# Surrogate-model predictions for materials that may not exist (not simulated directly)

At the ML-DFT (r2SCAN) level, Ba2In in P-6m2 shows a magnetization M of 0.018 μB per atom.
According to ML-DFT (r2SCAN), SrWO3F2 in Pbcm has a crystal density of 5.75 g/cm³.
According to ML-DFT (r2SCAN), Cu2ZrO4 in P-1 has a predicted logarithmic volume derivative of the minimum direct bandgap of 0.50 eV.
At the ML-r²SCAN+rVV10 level, Ta2Co3Ag in P6_3/mmc shows a μ0M of 0.196 T.